Approximate values from a learned model for materials that may not exist:

At the ML-r2SCAN+rVV10 with HSE06 band edges level, substitutional B on the N site in Y$_{2}$ScZrO$_{5}$N [P31m] (at the defect's most favorable μ limit) (remark: further charges may be stable) shows an energy of defect formation with the Fermi level at the gap centre of 1.98 eV. According to ML-r2SCAN with HSE06 band edges, antisite Y on the In sublattice in YAlZnInS$_{4}$ [P-1] (at the defect's most favorable μ limit) (remark: further charges may be stable) has an energy of defect formation with the Fermi level at the gap centre of 1.69 eV. At the ML-r2SCAN with HSE06 band edges level, substitutional Ho on the Er site in terbium erbium silver selenide (TbErAg$_{2}$Se$_{4}$) [Cmm2] (at the defect's most favorable μ limit) (remark: further charges may be stable) shows an energy of defect formation with the Fermi level at the gap centre of 0.03 eV. At the ML model of the study of a defect (r2SCAN, against HSE06's band edges) level, substitutional As on the P site in gallium indium phosphide (Ga$_{7}$InP$_{8}$) [F-43m] (remark: further charges may be stable) shows a defect formation energy E$_{f}$ (E$_{F}$ at midgap, most favorable chemical potentials) of 0.02 eV. According to an ML model of the study of a defect (r2SCAN, against HSE06's band edges), substitutional N on the O site in cobalt palladium oxide (Co$_{2}$Pd$_{3}$O$_{9}$) [P-1] (remark: further charges may be stable) has a defect formation energy E$_{f}$ (E$_{F}$ at midgap, most favorable chemical potentials) of 4.07 eV. At the ML-r2SCAN with HSE06 band edges level, Eu on Ca's site in CaBi2O4 [C2/m] (in the growth that favours it most) (remark: further charges may be stable) shows an energy of defect formation with the Fermi level at the gap centre of -0.36 eV. At the ML-r2SCAN+rVV10 with HSE06 band edges level, Au on P's site in Sr5P8 [C2/m] (in the growth that favours it most) (remark: further charges may be stable) shows an energy of defect formation with the Fermi level at the gap centre of 0.96 eV. At the ML-r2SCAN+rVV10 with HSE06 band edges level, a vacancy on the Ga sublattice in strontium gallium sulfide (SrGa$_{2}$S$_{4}$) [Fddd] (at the defect's most favorable μ limit) (remark: further charges may be stable) shows an energy of defect formation with the Fermi level at the gap centre of 2.07 eV. According to an ML model of the study of a defect (r2SCAN+rVV10, against HSE06's band edges), interstitial F in In2IBr [Amm2] (remark: further charges may be stable) has a defect formation energy E$_{f}$ (E$_{F}$ at midgap, most favorable chemical potentials) of 0.47 eV. At the ML-r2SCAN+rVV10 with HSE06 band edges level, B vacancy in GaBP2 [I-42d] (in the growth that favours it most) (remark: further charges may be stable) shows an energy of defect formation with the Fermi level at the gap centre of 2.92 eV. According to ML-r2SCAN with HSE06 band edges, substitutional K on the Ba site in barium yttrium oxide (BaY$_{2}$O$_{4}$) [Pnma] (at the defect's most favorable μ limit) (remark: further charges may be stable) has an energy of defect formation with the Fermi level at the gap centre of -0.63 eV. At the ML-r2SCAN with HSE06 band edges level, substitutional Na on the Cd site in magnesium cadmium zinc arsenide (MgCdZnAs$_{2}$) [P4$_{2}$/nmc] (at the defect's most favorable μ limit) (remark: further charges may be stable) shows an energy of defect formation with the Fermi level at the gap centre of 0.33 eV.